Estimates, from a fitted model

Columns: ML-estimated bandgap [electronvolts]; ML-estimated formation enthalpy [eV atom⁻¹]
CaCuFS (space group P4/nmm, no. 129), 3.2, -2.29
Gd$_{4}$HfO$_{4}$Se$_{4}$, 1.3, -2.97
Ni$_{0.32}$Hg$_{0.68}$Ga$_{2}$S$_{4}$, 2.4, -0.75
AgLaSe$_{4}$Si, 2.4, -1.14
Rb0.75Li0.25SbO3, 3.8, -1.88
HgK$_{2}$Si$_{3}$Te$_{8}$, 1.5, -0.45
BaBrLaO$_{2}$, 4.9, -3.30
Cs2VAsO6, 3.2, -2.12
Cl$_{6}$FeHRb$_{2}$, 2.2, -1.55
Ca$_{5}$In$_{2}$Li$_{2}$P$_{6}$, 1.8, -1.06
Bi$_{6}$FePb$_{9}$SSe$_{18}$, 0.46, -0.40
Sn$_{0.9}$Si$_{0.1}$PbS$_{2}$, 1.4, -0.52
K$_{2.7}$Rb$_{0.3}$Ga$_{3}$Ge$_{7}$S$_{20}$, 3.2, -0.80
Br$_{6}$Cs$_{2}$FeNa, 1.8, -1.56
AlGeH$_{6}$C$_{2}$I$_{3}$, 3.2, -0.27
GeHg$_{2}$S$_{2}$Se$_{4}$Sn, 1.8, -0.37
AsSTe, 1.2, -0.09
AlBiI$_{4}$S, 1.7, -0.65
Ag$_{9}$Rb$_{4}$Sb$_{4}$Se$_{12}$, 1.6, -0.47
Ti0.1Hf0.9CoSb, 0.9, -0.71
Br$_{3}$RbSr, 6.3, -2.32
AgGdTe$_{2}$ (space group R$\bar{3}$m, no. 166), 1.1, -1.05
Pb$_{0.4}$Ca$_{0.3}$Sr$_{0.3}$MoO$_{3.2}$S$_{0.8}$, 2.6, -2.02
Na2Cd(SeO3)2, 4.7, -1.43
Rb$_{3}$Y$_{0.99}$Ce$_{0.01}$P$_{2}$O$_{8}$, 7.4, -2.93
NNbS$_{2}$Sr, 1.3, -1.54
Sb$_{0.48}$Bi$_{0.52}$SI, 1.7, -0.37
La4Sn2S3O7, 3.0, -2.88
Sb$_{0.14}$Bi$_{0.86}$SI, 1.6, -0.39
BiSBr$_{0.97}$Cl$_{0.03}$, 1.9, -0.58
GaBi(SO3)3, 4.0, -1.46
CsNa2H3O3, 5.0, -1.46